Within ML-r2SCAN, CuGaAlO4 (space group P4_122, no. 91) (absolute temperature 300 K) is found to have a κ_lat without phonon-isotope scattering of 15.4 W/m·K.

Within ML-r2SCANh, BeZn9Si7P16 (space group P4, no. 75) is found to have a clamped-ion dielectric permittivity ε(∞) of 8.7.

Ca on Al's site in CuAlO2 (space group R-3m) was studied in ML-DD-RSH-CAM (remark: further charges may be stable), where its acceptor level (-/0) above Ev equals 0.71 eV.

BaSr2CaSnSeS4 (space group Cmc2_1, no. 36) was studied in ML-r2SCAN and r2SCAN+rVV10, where its clamped-ion dielectric permittivity ε(∞) equals 5.84.

Zr9In2CoN3 (space group Imm2, no. 44) was studied in ML-r2SCAN, where its bulk modulus B equals 141 GPa.

Within ML-r2SCAN, a (-111) slab of Li2TaGe3O9 (space group P-1, no. 2) is found to have a specific surface energy of 0.61 J m-2.

Within ML-r2SCAN, LaTiNbGe2 (space group I-4m2, no. 119) is found to have a modulus of rigidity (G) of 52 GPa.

Ge/Si0.5Ge0.5 on GaAs(110) was studied in ML-HSE06+SOC (remark: this method failed a lab check), where its Ev(first layer) - Ev(second layer) equals 0.33 eV.

Within ML-r2SCAN+rVV10 with HSE06 band edges, CdSnP2 (100) covered by TbMg (110) (remark: this method failed a lab check; 4f levels left out) is found to have an n-type barrier height of 0.22 eV.

Within ML-r2SCAN, Na6CuB4O10 (space group P-1, no. 2) is found to have an effective mass of electrons of 24.9 m_0.

Within ML-r2SCAN+U, with HSE06's ε∞, Fr2V6Cu3Ni6O25 (space group Imm2) is found to have a static relative permittivity of 9.7.

Within ML-r2SCAN+rVV10, HoBiSe3 (space group Pnma, no. 62) is found to have an average lattice thermal conductivity κL at 300 K without isotope scattering (Boltzmann transport equation, r2SCAN) of 1.34 W/m·K.

InMoO4Br (space group C2/m) was studied in ML-r2SCAN, where its effective mass of holes equals 2.84 m_0.

Within ML-r2SCAN, a neutral indium vacancy in AgNaIn2S4 (space group I-4, no. 82) (In-rich conditions) is found to have a defect formation enthalpy ΔHf of 4.61 eV.

a Si2CN4 (100)/Sr3V2O8 (0001) stack was studied in ML-r2SCAN+rVV10 with HSE06 band edges, where its Ev(film) - Ev(substrate) equals 1.23 eV.

the ZrO2/largely disordered TiZr interface was studied in ML-r2SCAN (remark: a learned potential made the glass; this method failed a lab check), where its WF_eff equals 3.61 eV.

A neutral arsenic vacancy in MgCdSn2As4 (space group I-4, no. 82) (As-rich conditions) was studied in ML-r2SCAN+rVV10, where its defect formation enthalpy ΔHf equals 2.00 eV.

Within ML-r2SCAN+rVV10, the (10-10) surface of BaO (space group P63/mmc) (from the bulk band edges) is found to have an ionization energy of 2.75 eV.

Within ML-r2SCAN+rVV10, Ni(001) on Mo2B(101) (CuAl2 structure) (remark: this method failed a lab check) is found to have an ideal work of separation of 4.93 J m-2.

monolayer SnSe2 on NiSi2(111) was studied in ML-r2SCAN+rVV10 with HSE06 band edges (remark: this method failed a lab check), where its n-type barrier height equals 0.02 eV.

Within ML-r2SCAN with hybrid band edges, the Mg0.6Zr0.4O1.4–4H-SiC interface (remark: a learned potential made the glass; this method failed a lab check) is found to have a conduction band offset (insulator relative to the semiconductor) of 0.46 eV.

Within ML-r2SCAN+rVV10, a-Ta23.8Zr5.6O70.6 (remark: a learned potential made the glass) is found to have a ρ of 7.25 g/cm³.

A (103) slab of CoGe4As8 (space group I4/mmm, no. 139) was studied in ML-r2SCAN, where its work function Φ equals 4.74 eV.

an AlInAs2 (112) [zincblende (110)]/Sb2S3 (100) stack was studied in ML-r2SCAN+rVV10 with HSE06 band edges, where its Ev(film) - Ev(substrate) equals 0.90 eV.